Pd(111)/1L-Bi2Te3 junction / ML-r2SCAN+rVV10 with HSE06 band edges (remark: this method failed a lab check) / electron injection barrier -0.41 eV
a-ZrO2 covered by OsZr, with 4.5 interfacial O atoms per nm² / ML-r2SCAN meta-GGA (remark: a learned potential made the glass) / work per unit area to separate the interface without relaxation 4.04 J m-2
monoclinic Hf1 O16 Sn2 Th1 Zr4(111) surface (P2, No. 3) / ML-r2SCAN meta-GGA / γ_surf 1.30 J m-2
monoclinic Al1 O9 Ta3 (C2/c, No. 15) / ML-r2SCAN+rVV10 / modulus of rigidity (G) 24.9 GPa
ScH2 in contact with AlGaAs2(110) / ML-r2SCAN meta-GGA / interface energy 0.47 J m-2
hexagonal Ag1 F6 Pd1 Sr1 (P63, No. 173) / ML-r2SCAN meta-GGA / bulk modulus B_0 57 GPa
YGa on ZnTe(001) / ML-r2SCAN meta-GGA / interface energy -0.67 J m-2
Er2HgS4 (P-43n) / ML-r2SCAN+rVV10 / electron effective mass 0.260 m₀
monoclinic Ba4 Na2 O10(110) surface (C2/c, No. 15) / ML-r2SCAN meta-GGA / E_vac − E_VBM 3.50 eV
β-YGaO3/β-AlIn0.25Ga0.75O3 on β-Al1.25In0.5Ga0.25O3(−201) / an ML model of a dielectric-dependent hybrid + spin-orbit coupling (remark: this method failed a lab check) / valence band step from β-AlIn0.25Ga0.75O3 to β-YGaO3 0.05 eV
rhombohedral Al1 Be1 P1 Te1 (R3m, No. 160), point defect P_Te / ML-r2SCAN with HSE06 band edges (remark: further charges may be stable) / acceptor ionization energy (0/−1) 0.11 eV
boron lanthanum silicon yttrium oxide glass (La/(B+La+Si+Y) = 0.18, Si/(B+La+Si+Y) = 0.07, Y/(B+La+Si+Y) = 0.05) / ML-r2SCAN+rVV10 (remark: a learned potential made the glass) / mass density (ρ) 3.39 g cm⁻³
rhombohedral Ga1 P1 Se1 Si1(21-31) surface (R3m, No. 160) / an ML model of the study of adsorption in HSE06+D4 (starting from r2SCAN+rVV10's structures) / ΔE_ads of S (HSE06-D4) -0.47 eV
β-Al0.5In0.25Ga1.25O3/β-AlIn0.25Ga0.75O3 on β-In0.25Ga1.75O3(010) / an ML model of a dielectric-dependent hybrid + spin-orbit coupling (remark: this method failed a lab check) / valence band step from β-AlIn0.25Ga0.75O3 to β-Al0.5In0.25Ga1.25O3 0.17 eV
Ir(111) deposited on hexagonal BN(0001) / ML-r2SCAN+rVV10 with HSE06 band edges (remark: this method failed a lab check) / electron injection barrier 3.63 eV
Ba3ZrGaF13 (Imm2) / ML-r2SCAN meta-GGA / electron effective mass 9.4 m₀